# ML estimates for real and hypothetical materials (not calculations)

We ran an ML model of a learned potential on amorphous Ga25Sb75 and found that its mass density (ρ) is 5.5 g cm⁻³.

We ran an ML model of a learned potential on amorphous Si18Ga5Se54Te23 and found that its mass density (ρ) is 4.0 g cm⁻³.

When a-AlSiOxNy (Al:Si = 61:39, O:N = 73:27) is calculated with an ML model of a learned potential, the mass density (ρ) is 2.8 g cm⁻³.

When amorphous As22Si14Se53Te11 is calculated with an ML model of a learned potential, the mass density (ρ) is 3.9 g cm⁻³.